Values estimated by a neural network for known or invented materials (not first-principles results):

ML-r2SCAN+rVV10 predicts that amorphous Hf45Si32Ga23 oxynitride with 8% N (remark: a learned potential made the glass) has an E of 115 GPa. ML-r²SCAN predicts that V and W on each other's sites in W7V [Im-3m] (charge: 0) has an E_f (close antisite pair) of -0.07 eV. ML-r²SCAN gives rhombohedral rubidium yttrium plutonium oxide Rb4Y3PuO8 [R-3m] a high-frequency relative permittivity of 3.82. ML-r2SCAN with hybrid band edges gives a-SiO2/AlGaAs2 (remark: a learned potential made the glass; this method failed a lab check) an electron barrier height of 2.94 eV.